{"compound": "Ga2Pd3V2", "space_group": "R-3m", "method": "ML-r2SCAN", "absorption of a small sphere in water (400 to 700 nm) [μm²/μm³]": 12.9}
{"compound": "In3RuY", "space_group": "Pm-3m", "system": "neutral missing Ru atom", "method": "ML-r2SCAN", "change of the net moment by a vacancy [μB]": -0.002}
{"compound": "Ac2GaSe", "space_group": "Cmcm", "method": "ML-r²SCAN+rVV10", "elastic constant (C33) [GPa]": 93}
{"compound": "As2NiO6", "space_group": "C2/c", "method": "ML-r²SCAN+U", "vibrational free energy (298 K) [meV/atom]": 53}